Surrogate-model predictions

Q: What does surrogate r2SCAN+rVV10 give for the cubic Fe4N (100)/cubic ZnGa2O4 (100) interface (remark: this method failed a lab check: work of separation)?
A: The ideal work of separation is 3.69 J/m^2.

Q: What does surrogate r2SCAN+rVV10 give for the monoclinic Pt6Si5 (001)/MAX-phase Ti2AlN (10-10) interface?
A: The ideal work of separation is 2.76 J/m^2.

Task: estimate the surrogate r2SCAN+rVV10 result for the orthorhombic Hf3AlN (001)/hexagonal Mg (0001) interface.
Answer: ideal work of separation 2.3 J/m^2

Q: What does surrogate r2SCAN+rVV10 give for the cubic V3Sb (110)/hexagonal PtSn (10-10) interface?
A: The ideal work of separation is 3.86 J/m^2.

Q: What does surrogate r2SCAN+rVV10 give for Fm-3m Pb(110) on P42/mnm RuIn3(101) (remark: this method failed a lab check: work of separation)?
A: The ideal work of separation is 1.48 J/m^2.

Q: What does surrogate r2SCAN+rVV10 give for the cubic NiAl (110)/hexagonal Nb4AlC3 (0001) interface?
A: The ideal work of separation is 4.13 J/m^2.

Task: estimate the surrogate r2SCAN+rVV10 result for R-3m Ca2PI(0001) on R-3m TlBiS2(01-12).
Answer: ideal work of separation 0.84 J/m^2

Q: What does surrogate r2SCAN+rVV10 give for P42/mnm RuO2(101) on P3221 SiO2(01-11) (remark: this method failed a lab check: work of separation)?
A: The ideal work of separation is 1.6 J/m^2.

Task: estimate the surrogate r2SCAN+rVV10 result for the hexagonal Re (0001)/tetragonal TiAl3 (101) interface.
Answer: ideal work of separation 4.26 J/m^2

Task: estimate the surrogate r2SCAN+rVV10 result for the cubic CdTe (110)/cubic LiBr (110) interface.
Answer: ideal work of separation 0.23 J/m^2

Q: What does surrogate r2SCAN+rVV10 give for the L12 VRh3 (110)/CsCl-type TbZn (110) interface?
A: The ideal work of separation is 4 J/m^2.

Task: estimate the surrogate r2SCAN+rVV10 result for the orthorhombic ZnSiN2 (010)/tetragonal ZnP2 (001) interface.
Answer: ideal work of separation 1.44 J/m^2

Task: estimate the surrogate r2SCAN+rVV10 result for R-3m Sr2NBr(0001) on I4/mcm TlInSe2(100).
Answer: ideal work of separation 0.61 J/m^2

Task: estimate the surrogate r2SCAN+rVV10 result for the bcc Nb (100)/fcc Cu (100) interface.
Answer: ideal work of separation 3.25 J/m^2

Task: estimate the surrogate r2SCAN+rVV10 result for the cubic CaO (100)/cubic Rb2PtCl6 (110) interface.
Answer: ideal work of separation 0.27 J/m^2

Q: What does surrogate r2SCAN+rVV10 give for the B2 ErMg (111)/cubic ScPt (111) interface?
A: The ideal work of separation is 3.16 J/m^2.

Task: estimate the surrogate r2SCAN+rVV10 result for the trigonal SrSb2O6 (10-11)/InSe (0001) (P63/mmc) interface.
Answer: ideal work of separation 0.32 J/m^2

Task: estimate the surrogate r2SCAN+rVV10 result for the L21 Co2FeAl (100)/tetragonal SrS2 (001) interface (remark: this method failed a lab check: work of separation).
Answer: ideal work of separation 2.7 J/m^2

Task: estimate the surrogate r2SCAN+rVV10 result for the matlockite-type PbBrF (001)/monoclinic Ga4GeO8 (20-1) interface.
Answer: ideal work of separation 0.39 J/m^2

Q: What does surrogate r2SCAN+rVV10 give for Y2O3 (110) with an Ag (001) overlayer (remark: this method failed a lab check: a work of adhesion's change between two substrates)?
A: The ideal work of separation is 0.87 J/m^2.

Q: What does surrogate r2SCAN+rVV10 give for the orthorhombic MoP2 (111)/tetragonal FeNi (101) interface?
A: The ideal work of separation is 3.54 J/m^2.

Q: What does surrogate r2SCAN+rVV10 give for P63/mmc NiSb(10-10) on C2/m Ni3Sn4(20-1)?
A: The ideal work of separation is 1.65 J/m^2.

Q: What does surrogate r2SCAN+rVV10 give for P21/m Ir4Si5(001) on P63mc InN(10-10) (remark: this method failed a lab check: work of separation)?
A: The ideal work of separation is 3.53 J/m^2.

Task: estimate the surrogate r2SCAN+rVV10 result for the orthorhombic Nb5B6 (010)/cubic Mg2Ge (111) interface (remark: this method failed a lab check: work of separation).
Answer: ideal work of separation 2.3 J/m^2

Q: What does surrogate r2SCAN+rVV10 give for the cubic Laves phase ZrW2 (111)/orthorhombic Sr2Si (100) interface (remark: this method failed a lab check: work of separation)?
A: The ideal work of separation is 2.05 J/m^2.

Q: What does surrogate r2SCAN+rVV10 give for the δ-Ni2Si (101)/trigonal Sb2Te (0001) interface?
A: The ideal work of separation is 1.51 J/m^2.

Task: estimate the surrogate r2SCAN+rVV10 result for Pm-3m Pd3Sn(110) on P63/mcm Hf5Ge3(10-11).
Answer: ideal work of separation 3.99 J/m^2

Task: estimate the surrogate r2SCAN+rVV10 result for Al-terminated LiAlO2 (101) with a NiAl (110) overlayer (remark: this method failed a lab check: a work of adhesion's change between two substrates).
Answer: ideal work of separation 1.79 J/m^2

Q: What does surrogate r2SCAN+rVV10 give for the trigonal CaSb2O6 (10-12)/tetragonal ZrO2 (001) interface?
A: The ideal work of separation is 1.75 J/m^2.

Q: What does surrogate r2SCAN+rVV10 give for the hexagonal YCu5 (10-10)/tetragonal TiAl3 (112) interface?
A: The ideal work of separation is 2.74 J/m^2.

Q: What does surrogate r2SCAN+rVV10 give for the cubic Cu3Au (110)/cubic Li3Sb (110) interface (remark: this method failed a lab check: work of separation)?
A: The ideal work of separation is 1.84 J/m^2.

Task: estimate the surrogate r2SCAN+rVV10 result for the B2 PrMg (110)/η′-Cu6Sn5 (110) interface.
Answer: ideal work of separation 2.22 J/m^2